Estimates from a network trained on simulations (not simulated directly).

* tetragonal PdNiTi2 in #123: ML-r²SCAN intensity reflection coefficient at 633 nm 48.1 %
* Hf2AsP3O12F4 in P-3m1: ML-r2SCAN+rVV10 shifted to the HSE06 gap real part of the refractive index for E ∥ c at 589 nm 1.63
* tetragonal UPdSn2O6 in #87, at 300 K: ML-r²SCAN wave-like tunneling share of κL in percent 8.6
* Cs2TaF7 in C2/c: ML-r²SCAN refractive index n 1.501
* hexagonal lanthanum trichloride in #176, point defect Pd_La, in the growth that favours it most: ML-r2SCAN+rVV10 with HSE06 band edges (remark: further charges may be stable) defect formation energy ΔHD,q (q = 0, EF = EV) 2.03 eV
* monoclinic HgB4N2H4Cl2 in #12: ML-r2SCAN+rVV10 and r2SCAN total IR intensity 2766 km/mol
* orthorhombic TlRbBr4 in #19: ML-r²SCAN bandgap (r2SCAN, SOC not included) 2.13 eV
* tetragonal Ti4Ni5 in #139: ML-r²SCAN ε″ (interband, 1.25 eV) 24.4
* triclinic Mn5Mg6La27N22 in #1: ML-r2SCANh energetic preference for ferromagnetism over the lowest-lying alternative ordering -39 meV per magnetic atom
* monoclinic Zr2Co2YLi3N6 in #8: ML-r²SCAN energetic preference for ferromagnetism over the lowest-lying alternative ordering -92 meV per magnetic atom
* triclinic MoCu3Na3K3O11 in #2: ML-HSE predicted Eg (direct) 2.01 eV
* orthorhombic Cr5As in #65: ML-r²SCAN ħω of the lowest plasmon 18.9 eV